Na6Cu9V8O32 (space group P-1, triclinic) by ML-r²SCAN -> distance to the next valence band of its spin 0.011 eV
Gd3ScS6 (space group R-3) by ML-r²SCAN -> distance to the next valence band of its spin 0.015 eV
V4LiO3F11 (space group P1, triclinic) by ML-r2SCAN+U -> distance to the next valence band of its spin 0.030 eV
Nd2Mo2O7 (space group Pnnm) by ML-r2SCAN+U -> distance to the next valence band of its spin 0.002 eV
cesium sodium gadolinium chloride double perovskite by ML-r2SCAN+rVV10 -> distance to the next valence band of its spin 0.000 eV
MnH2Br4 (space group C2/m, monoclinic) by ML-r2SCAN+U+rVV10 -> distance to the next valence band of its spin 0.091 eV
FeS2O5 (space group C2/c) by ML-r2SCAN+U -> distance to the next valence band of its spin 0.017 eV
EuAc3Br2O4F2 (space group Pmm2, orthorhombic) by ML-r²SCAN -> distance to the next valence band of its spin 0.008 eV
WMnScAgO6 (space group P2_1, monoclinic) by ML-r2SCAN+U -> distance to the next valence band of its spin 0.000 eV
BiCeRbS4 (space group P2_1, monoclinic) by ML-r2SCAN+rVV10 -> distance to the next valence band of its spin 0.031 eV
Co4O5F3 (space group P-1, triclinic) by ML-r2SCAN+U -> distance to the next valence band of its spin 0.099 eV
In2MnSeO4F3 (space group P2_1/c, monoclinic) by ML-r2SCAN+U -> distance to the next valence band of its spin 0.014 eV
ScCuKCl6 (space group P3, trigonal) by ML-r2SCAN+rVV10 -> distance to the next valence band of its spin 0.063 eV
MgMnIn2O6 (space group P21/c) by ML-r2SCAN+U -> distance to the next valence band of its spin 0.002 eV
scandium(III) chromate (space group P-1, triclinic) by ML-r2SCAN+rVV10 -> distance to the next valence band of its spin 0.009 eV
MnMg6P5 (space group P6_3/mcm, hexagonal) by ML-r²SCAN -> distance to the next valence band of its spin 0.004 eV
ScCoInS3 (space group P2_1/m, monoclinic) by ML-r²SCAN -> distance to the next valence band of its spin 0.126 eV
MnSrBi2Se4Cl2 (space group C2/m, monoclinic) by ML-r²SCAN -> distance to the next valence band of its spin 0.093 eV
SrCoC2O6 (space group P-1, triclinic) by ML-r2SCAN+U -> distance to the next valence band of its spin 0.178 eV
NiZnGeO4 (space group Cmcm, orthorhombic) by ML-r2SCAN+U -> distance to the next valence band of its spin 0.071 eV
MoCeBO6 (space group P2_1/c, monoclinic) by ML-r2SCAN+U -> distance to the next valence band of its spin 0.000 eV
As2BeMnS4Cl2 (space group C2/m, monoclinic) by ML-r²SCAN -> distance to the next valence band of its spin 0.041 eV
Ba2Cu(PO4)2 (space group C2/m) by ML-r²SCAN -> distance to the next valence band of its spin 0.465 eV
CuGeSiO5 (space group P21/m) by ML-r2SCAN+U -> distance to the next valence band of its spin 0.003 eV
MnSr2F6 (space group P-3m1, trigonal) by ML-r2SCAN+U -> distance to the next valence band of its spin 0.042 eV
Cs2PuO10S2 (space group P2_1/c, monoclinic) by ML-r²SCAN -> distance to the next valence band of its spin 0.001 eV
TlBaVS4 (space group P21/m) by ML-r2SCAN+rVV10 -> distance to the next valence band of its spin 0.016 eV
NiCd2Ca9Cl24 (space group R-3, rhombohedral) by ML-r2SCAN+rVV10 -> distance to the next valence band of its spin 0.008 eV
Al4FeLiO8 (space group F-43m, cubic) by ML-r2SCAN+U -> distance to the next valence band of its spin 0.006 eV
Sr2LuRuO6 (space group P21/c) by ML-r²SCAN -> distance to the next valence band of its spin 0.095 eV
VCr2La3O9 (space group C2/m, monoclinic) by ML-r2SCAN+U -> distance to the next valence band of its spin 0.039 eV
Mn3CuI8 (space group C2/m, monoclinic) by ML-r2SCAN+U+rVV10 -> distance to the next valence band of its spin 0.025 eV